{"formula": "gadolinium gallium oxide Gd3GaO6", "sg": "Cmc21", "xc": "ML-r2SCAN+U", "predicted least direct gap [eV]": 4.29}
{"formula": "sodium aluminum sulfide Na3AlS3", "sg": "P21/c", "xc": "ML-r²SCAN", "predicted least direct gap [eV]": 3.91}
{"formula": "zinc aluminum telluride Zn3Al2Te6", "sg": "R3", "xc": "ML-r2SCAN+U", "predicted least direct gap [eV]": 2.11}
{"formula": "Rb2Na3H15Se5S5", "sg": "P1", "xc": "ML-r2SCAN+rVV10", "predicted least direct gap [eV]": 3.22}
{"formula": "LiPO3", "sg": "P21/c", "xc": "ML-HSE06", "predicted least direct gap [eV]": 7.85}
{"formula": "calcium hafnium titanium oxide Ca12Hf3TiO20", "sg": "Cc", "xc": "ML-r²SCAN", "predicted least direct gap [eV]": 3.81}
{"formula": "Cs7DyCd3P2Se10S", "sg": "P-1", "xc": "ML-HSE06", "remark": "4f levels left out", "predicted least direct gap [eV]": 2.75}
{"formula": "KZnGaAl2P4", "sg": "P3m1", "xc": "ML-HSE06", "predicted least direct gap [eV]": 1.99}
{"formula": "strontium magnesium lead sulfide Sr3Mg8Pb4S15", "sg": "I-4", "xc": "ML-HSE06", "predicted least direct gap [eV]": 2.88}
{"formula": "rubidium strontium arsenide RbSrAs", "sg": "P4/nmm", "xc": "ML-HSE06", "predicted least direct gap [eV]": 1.76}
{"formula": "Cs8SnN4", "sg": "Fd-3m", "xc": "ML-HSE06", "predicted least direct gap [eV]": 1.15}
{"formula": "magnesium beryllium oxide MgBeO2", "sg": "R-3m", "xc": "ML-HSE06", "predicted least direct gap [eV]": 7.51}
{"formula": "silver magnesium fluoride AgMg2F5", "sg": "Cmcm", "xc": "ML-r²SCAN", "predicted least direct gap [eV]": 2.84}
{"formula": "Na2Zn3SiP4", "sg": "Cm", "xc": "ML-HSE06", "predicted least direct gap [eV]": 1.32}
{"formula": "vanadium tungsten oxide V4W2O9", "sg": "Cc", "xc": "ML-r2SCAN+U", "predicted least direct gap [eV]": 0.88}
{"formula": "sodium scandium vanadium oxide Na3Sc3VO8", "sg": "R-3m", "xc": "ML-r2SCAN+U", "predicted least direct gap [eV]": 1.39}
{"formula": "cesium ruthenium iodide Cs3Ru2I9", "sg": "P63/mmc", "xc": "ML-r2SCAN+rVV10", "predicted least direct gap [eV]": 0.51}
{"formula": "Ba2Sr14Ta7NbO36", "sg": "C2/c", "xc": "ML-r2SCANh", "predicted least direct gap [eV]": 4.84}
{"formula": "cesium thallium plutonium oxide Cs2Tl3PuO6", "sg": "C2/m", "xc": "ML-r²SCAN", "predicted least direct gap [eV]": 1.53}
{"formula": "Ag2PbMoCl8", "sg": "P3m1", "xc": "ML-HSE06", "predicted least direct gap [eV]": 0.88}
{"formula": "indium tantalum nitride InTa3N6", "sg": "P1", "xc": "ML-r²SCAN", "predicted least direct gap [eV]": 1.56}
{"formula": "GeVO4", "sg": "I41md", "xc": "ML-GW (G0W0@r2SCAN)", "predicted least direct gap [eV]": 1.94}
{"formula": "cobalt tin oxide Co3SnO6", "sg": "P2/m", "xc": "ML-HSE06", "predicted least direct gap [eV]": 2.56}
{"formula": "La3ScGe2Cl4", "sg": "C2/c", "xc": "ML-r2SCAN+rVV10", "predicted least direct gap [eV]": 0.39}
{"formula": "CaTi7Mn3W2O24", "sg": "Fd-3", "xc": "ML-r2SCAN+U", "predicted least direct gap [eV]": 1.45}
{"formula": "sodium yttrium palladium fluoride NaYPdF6", "sg": "P42nm", "xc": "ML-r²SCAN", "predicted least direct gap [eV]": 2.44}
{"formula": "terbium chromium molybdenum sulfide TbCrMo5S8", "sg": "P1", "xc": "ML-HSE06", "remark": "4f levels left out", "predicted least direct gap [eV]": 1.22}
{"formula": "cesium chromium tin oxide CsCrSnO6", "sg": "P21/c", "xc": "ML-HSE06", "predicted least direct gap [eV]": 3.26}
{"formula": "K5Na3Ti5Ag2F30", "sg": "P2", "xc": "ML-r²SCAN", "predicted least direct gap [eV]": 2.68}
{"formula": "AcCrTeO6", "sg": "P312", "xc": "ML-r2SCAN+U", "predicted least direct gap [eV]": 3.13}
{"formula": "MgSb2At2", "sg": "R-3m", "xc": "ML-vdW-DF-cx", "predicted least direct gap [eV]": 0.56}
{"formula": "C7HClKYO4", "sg": "P21/c", "xc": "ML-HSE06", "predicted least direct gap [eV]": 3.75}